Values estimated by a neural network for materials that may not exist (not simulated directly).

Compound, Space group, System, Functional, Result
orthorhombic La4 Pd1 Ru2(100) surface, "Fdd2, no. 43", -, ML-RPBE, adsorption energy of H by RPBE -0.64 eV
monoclinic As2 Bi1 Te3(20-1) surface, "C2/m, no. 12", -, an ML model of the study of adsorption in HSE06+D4 (starting from r2SCAN's structures), adsorption energy of CO by HSE06+D4 -0.11 eV
hexagonal ordered Sc2Si1.2Ge1.8Ir(0001) surface, "P6mm, no. 183", -, ML-RPBE, adsorption energy of S by RPBE -1.66 eV
orthorhombic Ir2 O6 Ta1(211) surface, "Pbcn, no. 60", -, ML-RPBE, adsorption energy of S by RPBE -0.79 eV
Sm11O16, P21212, (010) surface, ML-RPBE, adsorption energy of H by RPBE -0.73 eV
monoclinic ordered Mg0.5Cd0.5SnP2(100) surface, "P21, no. 4", -, ML-RPBE, adsorption energy of Cl by RPBE -0.68 eV
monoclinic Ag4 Pd2 Sr3(100) surface, "C2/m, no. 12", -, an ML model of the study of adsorption in HSE06+D4 (starting from r2SCAN's structures), adsorption energy of CO by HSE06+D4 -0.97 eV
monoclinic Al3 Au2 La1(11-3) surface, "C2/m, no. 12", -, ML-RPBE, adsorption energy of O by RPBE -1.92 eV
tetragonal Al1 Cd1 Fe1 Tc1(100) surface, "P4/nmm, no. 129", -, ML-RPBE, adsorption energy of O by RPBE -0.85 eV
orthorhombic Cu1 Te3 Zn2(011) surface, "Imm2, no. 44", -, ML-RPBE, adsorption energy of N by RPBE 1.97 eV
Co2PtTe6, P-31m, (2-1-11) surface, "ML-BEEF-vdW, on RPBE's structures", adsorption energy of H by BEEF-vdW 0.16 eV
MgTiBe2, P6/mmm, (30-31) surface, ML-RPBE, adsorption energy of O by RPBE -2.72 eV